Approximate values from a learned model for real and hypothetical materials:

ML-HSE06 predicts that LuN3O6 (P6_3/mmc, No. 194) has an ε∞ of 2.62.